triclinic Ru₂Cd₄O₇F₂ in P1̄, at 300 K by ML-DFT (r2SCAN) -> heat-capacity-weighted anharmonic linewidth-to-frequency ratio in percent 4.11
Ag(001) on top of Pd₂Si(0001) by ML-r²SCAN+rVV10 -> interlayer distance at the interface 1.96 Å
orthorhombic Co₂FeDy₂ in Immm, V_Co⁰ center, Co-rich by ML-DFT (r2SCAN) (remark: 4f moments left out) -> ΔM_tot 1.05 μ_B
Fm-3m HfN(100) on Pbam Bi2Al4O9(100) by ML-r²SCAN+rVV10 -> shortest interfacial contact distance 2.09 Å
AuSe2 in P-3m1 by ML-r²SCAN+rVV10 -> absorptive part ε_2 of the complex permittivity for 633 nm light 20.2
triclinic NiGaCu₂O₆ in P1̄ by ML-r²SCAN+U -> predicted lowest direct bandgap 0.55 eV
orthorhombic Ru₃Bi₆Ni₃Ba₂ in Cmmm by ML-DFT (r2SCAN) -> Im ε_inter at ħω = 1.5 eV 21.6
monoclinic AgLaSr₂Se₄ in P2/m by ML-r²SCAN+rVV10 -> lateral contraction ratio ν 0.297
orthorhombic Na₉Ni₂H₁₂Ir in Cmcm by ML-hybrid DFT (HSE06) -> predicted lowest direct bandgap 1.79 eV
Gd3Pt5Si in Imma by ML-DFT (r2SCAN) -> absorptive part ε_2 of the complex permittivity for 633 nm light 18.0
triclinic InHg₂CdPCl₃ in P1̄ by ML-HSEsol -> predicted E_gap with SO coupling 1.61 eV
KRhF4 in C2/c by ML-r²SCAN shifted to the HSE06 gap -> ν_d 17.6
orthorhombic ZnSiO₃ in Amm2 by ML-r²SCAN shifted to the HSE06 gap -> direct absorption coefficient at 589 nm 0.0 per μm
hexagonal Cu₄Cd₃Ge₂ in P6̄2m by ML-DFT (r2SCAN) -> lowest plasmon excitation energy 12.7 eV
PtGa₂ in contact with 6H-SiC(0001̄) by ML-r²SCAN with HSE06 band edges (remark: this method failed a lab check) -> barrier height Φ_Bp 1.42 eV
cubic SrS(100) covered by cubic MgS(100) by ML-r²SCAN+rVV10 -> shortest interfacial contact distance 2.67 Å